Machine-learning estimates, not calculations

Crystal  Theory  Remark  Work of separation [J/m²]
Pm3̄m VIr₃(110)/P6₃/mmc La(0001) interface  estimated r2SCAN+rVV10  -  4.4
I4/mmm VNi₃(001)/Fm3̄m Al(100) interface  estimated r2SCAN+rVV10  -  4.5
Fm3̄m K₂PdCl₆(111)/R3̄m NiCl₂(0001) interface  estimated r2SCAN+rVV10  -  0.2
Im-3m W(110) on R-3c Ni3C(10-14)  estimated r2SCAN+rVV10  -  5
I4/mcm BaTe2(112) on P-4m2 AlGaAs2(100) [zincblende (110)]  estimated r2SCAN+rVV10  -  0.8
Rh(111) on a TiSi-terminated Ti₅Si₃(0001) substrate  estimated r2SCAN+rVV10  this method has passed no lab check, and failed one on pairs that react  5.4
I4/m Hf₅Te₄(110)/Cmc2₁ Rb₂Se₃(010) interface  estimated r2SCAN+rVV10  this method failed a lab check: work of separation  0.5
Fm3̄m Pt(110)/Pm3̄m SrTl(111) interface  estimated r2SCAN+rVV10  -  3.2